# A fitted model's guesses for real and hypothetical materials (not first-principles results)

ML-r2SCAN+rVV10 with HSE06 band edges run on Pm-3m BaZrO3(100) on R-3m NiCl2(0001) finished: VBO (BaZrO3 relative to NiCl2) = 1.87 eV
ML-r2SCAN+rVV10 run on hexagonal Sm3FeAlS7 (space group P6_3, hexagonal), neutral vacant S site, S-rich finished: ΔEf = 3.54 eV
ML-r2SCAN+U run on TiMn4CoPb4O16 (space group P-1) finished: estimated E_gap = 0.63 eV
ML-r2SCAN meta-GGA run on monoclinic Tl(SO4)Cl·H2O (space group P2_1/c, monoclinic) finished: B0 = 18.7 GPa
ML-r2SCAN+rVV10 run on RbV15NiS19 (space group P21/m) finished: ωp = 0.57 eV
ML-r2SCAN+rVV10 with HSE06 band edges run on PtTe–monolayer MoTe2 interface (remark: this method failed a lab check) finished: φBn = 0.96 eV
ML-r2SCAN+U run on monoclinic Rb2Mn(TeO4)2·6H2O (space group P2_1/c, monoclinic) finished: estimated E_gap = 2.14 eV
ML-HSE06 hybrid DFT run on amorphous Si62Al30Ti8 oxide (remark: a learned potential made the glass) finished: estimated Eg (with band tails) = 4.62 eV
ML-HSE06 with spin–orbit coupling run on Al0.9375Ga0.0625As/In0.1875Al0.25Ga0.5625As on Ge(110) (remark: this method failed a lab check) finished: VBO (Al0.9375Ga0.0625As relative to In0.1875Al0.25Ga0.5625As) = -0.49 eV
ML-r2SCAN with HSE06 band edges run on cubic ordered ZnSe0.875S0.125 (space group F-43m, cubic), N substituting for S, in the growth that favours it most (remark: further charges may be stable) finished: defect formation energy E^f for a mid-gap Fermi level = 1.60 eV
ML-r2SCAN meta-GGA run on Sr3Y2Si3 (space group Pbam), Si and Sr on each other's sites, charge: 0 finished: energy cost of swapping two nearby atoms = 3.77 eV
an ML model of the study of adsorption in HSE06+D4 (starting from r2SCAN's structures) run on trigonal Co2GeSn2 (space group P-3m1, trigonal), (01-13) face finished: HSE06-D4 Ead of H = -0.33 eV
ML-r2SCAN meta-GGA run on LiTiMoS2I2 (space group P-1) finished: optical dielectric constant = 7.91
ML-RPBE run on monoclinic Co3Se2S2 (space group C2/m, monoclinic), (010) face finished: Ead of H using RPBE = 0.03 eV
ML-r2SCAN+rVV10 run on amorphous Pb39Ga30Zn27Ag4 oxide (remark: a learned potential made the glass) finished: material density = 6.91 g cm⁻³
ML-r2SCAN with HSE06 band edges run on α-spodumene (LiAlSi2O6), Mg substituting for Al (remark: further charges may be stable) finished: (0/−) defect level above the top of the valence band = 1.82 eV
ML-r2SCAN with HSE06 band edges run on monoclinic SiO2 (space group C2/c, monoclinic), interstitial H atom (remark: further charges may be stable) finished: (+/0) defect level above the top of the valence band = 4.88 eV
ML-r2SCAN meta-GGA run on tetragonal Y2ZnGe2 (space group P4/mbm, tetragonal) finished: bulk resistivity at room temperature = 45.3 μΩ cm
ML-r2SCAN+rVV10 with HSE06 band edges run on Co2MnSi (110) [Fm-3m]/Ca2Sn (100) [Pnma] stack (remark: this method failed a lab check) finished: φBn = 0.23 eV
ML-r2SCAN+rVV10 run on orthorhombic ZnAlAsSe (space group Pmm2, orthorhombic), (010) face finished: ionisation energy = 5.36 eV
ML-r2SCAN, quasi-harmonic to first order run on hexagonal LaPd2Rh2Au (space group P6_3/mcm, hexagonal) finished: mean linear thermal expansion coefficient at 300 K from r2SCAN = 11.2 ppm/K
ML-r2SCAN on a learned potential's paths run on NbSi2 (space group P6222), Si migration by the vacancy mechanism, path: the easiest finished: barrier height for migration = 0.47 eV
ML-r2SCAN meta-GGA run on SrLa2RhO6 (space group P21/c) finished: hole effective mass = 6.2 mₑ
ML-r2SCAN meta-GGA run on trigonal CuV2S4 (space group P3m1, trigonal) finished: rigidity modulus = 38.1 GPa